Estimates, from a fitted model

For each compound: ML-estimated thermal conductivity [W/(m K)]; ML-estimated melting point [K]; ML-estimated Hill shear modulus [gigapascals]; ML-estimated linear thermal expansion coefficient [ppm/K]
Rb6Mo2ClO7F3 [P3m1, #156]: 0.9 930 11.3 32
CeIr4As12 [Im-3, #204]: 6.2 1649 77 7.4
Ag4PbO4: 1.1 985 15.3 12
Tl0.95Na0.05BS3: 1.0 748 10.9 20
NaTl2I3 [R-3, #148]: 0.29 640 7.0 35
TlNaS: 0.9 814 10.4 29
Tl8GeS6: 0.45 745 8.9 21
BaMnIO4F: 1.1 1182 24.0 18